The numbers that follow are not calculations or measurements: all are machine-learned estimates of what the specified method would give. Some random noise has been added.

Question: For an overlayer of Rh(001) on CaTiO$_3$(100) with Cl at an areal density of 6.1 nm^-2 at the buried interface (remark: this method failed a lab check: a work of adhesion's change between two substrates), what is the relaxed work of adhesion in ML-r²SCAN+rVV10? Answer: 0.5 J/m2.
The ML-HSE06 result for the pair binding energy for neutral defects (energy released on pairing) of Sb on Si's site next to interstitial O in α-quartz SiO2 (P3221) is 4.4 eV.
In the ML-r2SCAN description of Se on a host lattice site placed at the ZrGe-on-Si(001) interface (remark: an idealized interface), the solute segregation energy (energy with the dopant at its preferred interface site less that with it in the semiconductor) is about -3.4 eV.
The ML-HSE06 prediction for the association energy for neutral defects (> 0 is attractive) of the V_O-Si_Sn associate in α-tin monoxide (P4/nmm) is about 0.29 eV.
The ML-HSE06 value of the binding energy of the complex (isolated defects minus complex) for neutral pair from neutral constituents for the (Va_{O}–Tiᵢ) defect complex in cubic Sc₂O₃ is 1.08 eV.
Question: For one F atom in an interstitial position where Na meets Si(110) (remark: an idealized interface), what is the minimum segregation energy (interface minus semiconductor interior, at the most favourable site) in ML-r2SCAN? Answer: -3.92 eV.
The E_bind for neutral defects (positive = bound) obtained with ML-HSE06 for La on Ge's site next to interstitial Pd in diamond-cubic Ge (Fd-3m) is about 2.2 eV.
For Zn at a site normally held by Si sitting between the Ta$_5$Si$_3$ film and the Si(111) surface (remark: an idealized interface), the ML-r2SCAN segregation energy (minimum dopant energy over interface sites minus its energy within the semiconductor) is -2.0 eV.
The ML-HSE06 prediction for the pairing energy (energy cost of separating the pair) for neutral defects of a complex of a platinum-on-germanium substitution and a rhenium-on-germanium substitution (Pt_Ge–Re_Ge) in zinc-blende Si₀.₅Ge₀.₅ (F4̄3m, alloy with ordered site occupancy) is 0.25 eV.
In ML-HSE06, the sequential binding energy (energy with which the preformed neutral cluster holds one further neutral interstitial) associated with the Ru_i defect held at a vacancy with three Te on neighbouring lattice sites in Ge is 1.51 eV.
The pairing energy (neutral defects, positive = bound) obtained with ML-HSE06 for a V$_{\mathrm{Cu}}$-Cl$_{\mathrm{O}}$ pair in Cu$_2$O (Pn$\bar{3}$m) is 2.8 eV.
Property: work of separation after relaxation; system: Sr(111) on Ta$_2$C(01-11) with an amount of N equivalent to 0.78 ML where the two meet (remark: this method has passed no lab check, and failed one on pairs that react); ML-r²SCAN+rVV10 value: about 1.93 J/m2.
When a single Bi atom replacing W and an added Ti atom on top of the layer on neighbouring sites in 1L-WS$_2$ is treated with ML-HSE06, the pairing energy (isolated neutral defects minus neutral pair, positive if bound) is about 2.7 eV.
For the B interstitial placed at the CaGe-on-SiGe(001) interface (remark: an idealized interface), we find the ML-r2SCAN segregation energy (best interface site versus semiconductor bulk, negative values favour pile-up) to be -3.3 eV.
The ML-r2SCAN value of the segregation energy (negative when the best interface site is more stable than a site inside the semiconductor) for Se at a site normally held by Ge where Os meets Ge(110) (remark: an idealized interface) is -1.8 eV.
The relaxed adhesion energy (work per area to split the interface, minimized over which surface keeps the impurity) that ML-r²SCAN+rVV10 assigns to Zn(0001)/C49-type TiSi$_2$(001) with 2.8 atoms of Cl per square nanometre between film and substrate (remark: this method has passed no lab check, and failed one on pairs that react) is about 0.98 J/m2.
